Neural-network predictions for possibly hypothetical materials (not first-principles results)

Ba<sub>2</sub>Mg<sub>3</sub>Al (space group R-3m) by ML-r2SCAN → ρλ 19 ×10⁻¹⁶ Ω m²
CsMo3Br3H4 (space group P-31c) by ML-r2SCAN+U+rVV10 and r2SCAN+U → sum of infrared (IR) band intensities 1437 km/mol
Sr<sub>3</sub>Al<sub>3</sub>Ge<sub>2</sub>SbO<sub>14</sub> (space group P321), F<sub>O</sub>, under the most favorable growth conditions for the defect by ML-r2SCAN with HSE06 band edges (remark: further charges may be stable) → E<sub>form</sub> at the VBM (q = 0) 2.2 eV
YMnIn<sub>5</sub> (space group Imm2) by ML-r2SCAN → maximum spin moment within an atomic sphere 3.8 μB
SrYCuTe₂S (space group Cmcm) by ML-r2SCAN+rVV10 and r2SCAN → α<sub>e</sub> 1.1
Cs<sub>4</sub>RaSn<sub>3</sub>As<sub>4</sub>O<sub>12</sub> (space group R3) by ML-r2SCAN → V/N 23 Å³ per atom
Mn<sub>4</sub>PdPt<sub>3</sub> (space group I4/mmm) by ML-r2SCAN → absorptive part of the interband relative permittivity at 1 eV 22
MgTa<sub>8</sub>Al<sub>8</sub>Co<sub>7</sub>Ru<sub>8</sub> (space group P4mm) by ML-r2SCAN → density of electronic states at ε<sub>F</sub> 0.21 per eV per atom
C<sub>4</sub>Ag<sub>8</sub>MgN<sub>2</sub>O<sub>8</sub>Se (space group P-1) by ML-r2SCAN + spin-orbit coupling → magnitude of the valence-band spin splitting 0.0 meV
SrAcAsF₂ (space group Fdd2, #43) by ML-r2SCAN + spin-orbit coupling → SOC-induced conduction-band spin splitting 0 meV
Mo3N4 (space group Fm-3c) by ML-r2SCAN → phonon contribution to the Helmholtz free energy (T = 200 K) 65 meV per atom
V<sub>3</sub>AsO<sub>8</sub> (space group P-42<sub>1</sub>m) by ML-r2SCAN+U → μ_0M_s 0.01 T